Estimates for ideal, clean interfaces

* Pm-3m Po(100) on Cmc21 MoP2(010): ML-estimated r2SCAN+rVV10 separation work 0.85 J m-2
* Fm-3m Co2MnSi(111) on P-3m1 Ta2C(10-10): ML-estimated r2SCAN+rVV10 separation work 5.2 J m-2
* Hf5Ge3(10-10) [P63/mcm] covered by Pd(111) [Fm-3m]: ML-estimated r2SCAN+rVV10 separation work 5.04 J m-2
* KMgF3(110) [Pm-3m] covered by Ru5Si3(110) [Pbam]: ML-estimated r2SCAN+rVV10 (remark: this method failed a lab check: work of separation) separation work 0.76 J m-2
* GaN(110) [F-43m] covered by PdSi(111) [Pnma]: ML-estimated r2SCAN+rVV10 (remark: this method failed a lab check: work of separation) separation work 2.42 J m-2
* HfSi2(010) [Cmcm] covered by Cu6Sn5(001) [C2/c]: ML-estimated r2SCAN+rVV10 separation work 2.6 J m-2
* KCl(100) [Fm-3m] covered by Y4C5(010) [Pbam]: ML-estimated r2SCAN+rVV10 (remark: this method failed a lab check: work of separation) separation work 0.53 J m-2
* Fm-3m MgO(100) on F-43m TbNiSb(100): ML-estimated r2SCAN+rVV10 separation work 0.8 J m-2
* P42/ncm AuI(001) on P-3m1 HfS2(0001): ML-estimated r2SCAN+rVV10 separation work 0.22 J m-2
* Ta2B(101)–Hf(0001) interface: ML-estimated r2SCAN+rVV10 (remark: this method has passed no lab check, and failed one on pairs that react) ideal work of separation (W_sep) 4.55 J m-2
* RuAl(111) [Pm-3m] covered by TaSi2(0001) [P6422]: ML-estimated r2SCAN+rVV10 separation work 5.26 J m-2
* W(111) [Pm-3n] covered by C(0001) [P63/mmc]: ML-estimated r2SCAN+rVV10 separation work 1.08 J m-2
* ZnS(100) [F-43m] covered by La2TiO5(001) [Pnma]: ML-estimated r2SCAN+rVV10 separation work 1.3 J m-2
* MgI2(0001) [P-3m1] covered by Ba3As14(011) [P21/c]: ML-estimated r2SCAN+rVV10 separation work 0.15 J m-2
* I-42m Zr3GeO8(001) on P63/mmc SrIn2P2(0001): ML-estimated r2SCAN+rVV10 separation work 1.15 J m-2
* LiBr(100) [Fm-3m] covered by BaMoO4(112) [I41/a]: ML-estimated r2SCAN+rVV10 separation work 0.54 J m-2
* Pnma NiSi(111) on I4/mcm Ba3SiO5(112): ML-estimated r2SCAN+rVV10 (remark: this method failed a lab check: work of separation) separation work 0.91 J m-2
* LaSn3(111) [Pm-3m] covered by TaRu(110) [P4/mmm]: ML-estimated r2SCAN+rVV10 separation work 2.93 J m-2
* Re(10-10) [P63/mmc] covered by ThNi2(10-11) [P6/mmm]: ML-estimated r2SCAN+rVV10 separation work 4.09 J m-2
* Sb2TeSe2(0001) [R3m] covered by MoS2(0001) [R3m]: ML-estimated r2SCAN+rVV10 separation work 0.3 J m-2
* CaWO4(112)–Pt3Sn(111) interface: ML-estimated r2SCAN+rVV10 (remark: this method failed a lab check: a work of adhesion's change between two substrates) ideal work of separation (W_sep) 0.66 J m-2
* K3Sb(0001) [P63/mmc] covered by Mg(10-10) [P63/mmc]: ML-estimated r2SCAN+rVV10 (remark: this method failed a lab check: work of separation) separation work 0.61 J m-2
* Im-3m Nb(110) on F-43m InAs(100): ML-estimated r2SCAN+rVV10 (remark: this method failed a lab check: work of separation) separation work 2.78 J m-2
* TiN(100) [Fm-3m] covered by Pd3Te2(010) [Cmcm]: ML-estimated r2SCAN+rVV10 separation work 1.58 J m-2
* Cu(110) [Fm-3m] covered by Ti2AlC(0001) [P63/mmc]: ML-estimated r2SCAN+rVV10 separation work 4.08 J m-2
* SnO2(101)–Sr(001) interface: ML-estimated r2SCAN+rVV10 (remark: this method failed a lab check: a work of adhesion's change between two substrates) ideal work of separation (W_sep) 2.96 J m-2
* YB-terminated YB2(11−21)–In(101) interface: ML-estimated r2SCAN+rVV10 (remark: this method has passed no lab check, and failed one on pairs that react) ideal work of separation (W_sep) 1.55 J m-2
* BaSrTi2O6(110) [I4mm] [perovskite (100)] covered by Mo2B(001) [I4/mcm]: ML-estimated r2SCAN+rVV10 (remark: this method failed a lab check: work of separation) separation work 3.39 J m-2
* Sn(101) [I41/amd] covered by Ni3N(10-11) [P6322]: ML-estimated r2SCAN+rVV10 separation work 3.32 J m-2
* Ru5Si3(100) [Pbam] covered by YSe(100) [Fm-3m]: ML-estimated r2SCAN+rVV10 separation work 2.48 J m-2
* P213 ZrOS(110) on R3c BiFeO3(11-20): ML-estimated r2SCAN+rVV10 separation work 1.9 J m-2
* HfS3(001) [P21/m] covered by Cu3Ge(100) [Pmmn]: ML-estimated r2SCAN+rVV10 (remark: this method failed a lab check: work of separation) separation work 0.46 J m-2